Machine-learning estimates, not calculations

formula, space group, case, functional, "pair binding energy (neutral defects, energy released on pairing) [eV]"
cubic diamond (carbon), -, germanium-oxygen pair (Ge_C–O_i), estimated HSE06, 0.03
disilicon dinitride oxide (Si2N2O), "Cmc21, #36", carbon-phosphorus pair (CO–PO), surrogate HSE06, 1.32